Surrogate-model predictions for materials that may not exist (not first-principles results).

compound & space group & method & static dielectric constant \\
\hline
MnC10O2N8H8 & P-1, triclinic & ML-r2SCAN+rVV10 and HSE06 & 4.32 \\
strontium lanthanum cobalt oxide (SrLaCoO4) & Cmcm, orthorhombic & ML-r2SCAN+U and HSE06 & 20.1 \\
FrInSTe & P-4, tetragonal & ML-r²SCAN & 8.9 \\
potassium manganese fluoride (KMnF3) & P63/mmc, hexagonal & ML-r2SCAN+U and HSE06 & 11.4 \\
sodium aluminum germanide (Na7AlGe16) & Aem2, orthorhombic & ML-r2SCANh & 20.0 \\
O8P4 & C2/c, monoclinic & ML-r²SCAN & 5.88 \\
HfTaCoNiSi2 & R3m & ML-r²SCAN & 26.2 \\
CoCu2O2S2Sr2 & I4/mmm, tetragonal & ML-r²SCAN & 17.0 \\
BLuS3 & R-3c, rhombohedral & ML-r2SCANh & 11.5 \\
lithium rhenium oxide (Li3ReO5) & P3121, trigonal & ML-r²SCAN & 9.7 \\
Zn6TeSe2S3 & Cmc21 & ML-r2SCAN and r2SCAN+rVV10 & 9.2 \\
sodium calcium uranium selenide (Na3Ca2USe6) & P42/m, tetragonal & ML-r2SCAN and r2SCAN+rVV10 & 12.7 \\
Na7Al7Ag2SnTe17 & C2/c & ML-r2SCAN and PBEsol+U & 12.4 \\
Mg3Zn6Sn2F26 & P212121 & ML-r²SCAN & 6.54 \\
yttrium bismuth tungsten oxide (YBiW2O9) & C2/c, monoclinic & ML-r²SCAN & 17.5 \\
Ba2CaCdMn2O8 & P3121, trigonal & ML-r2SCAN+U, with HSE06's ε∞ & 18.1 \\
GeO12Si5 & C2, monoclinic & ML-r²SCAN & 4.47 \\
potassium lanthanum aluminum hydride (K3La2Al4H21) & P63/mmc, hexagonal & ML-r²SCAN & 9.8 \\
CaCd4S5 & C2/m & ML-r²SCAN & 23.3 \\
lithium magnesium beryllium sulfide (Li4MgBeS4) & P21, monoclinic & ML-r2SCAN and r2SCAN+rVV10 & 7.8 \\
SmMo2O5F5 & P3 & ML-r2SCAN and r2SCAN+rVV10 & 8.6 \\
lithium mercury arsenide (Li4HgAs2) & R-3m, rhombohedral & ML-r²SCAN & 11.4 \\
Tl2OsO5 & P-1 & ML-r²SCAN & 15.6 \\
Be2HgS2O & Pnc2 & ML-r2SCAN and r2SCAN+rVV10 & 12.8 \\
lanthanum silver oxide (LaAgO2) & R-3m, rhombohedral & ML-B3LYP & 11.1 \\
C6H14N4O6 & P21/c, monoclinic & ML-r2SCAN+rVV10 & 4.36 \\
sodium dysprosium oxide (NaDyO2) & C2/c, monoclinic & ML-HSE & 15.3 \\
fluorite CaF2 & - & ML-r²SCAN & 7.4 \\
Cu3Ga2RhO6 & P63/mcm & ML-r2SCAN+U and HSE06 & 9.1 \\
K2RbHg6F15 & Cmcm & ML-r²SCAN & 10.8 \\
MgTiO3 & R-3 & ML-r²SCAN & 17.8 \\
Mn3Al6W4Se8S12 & Pm & ML-r2SCAN+rVV10 and PBEsol+U & 10.1 \\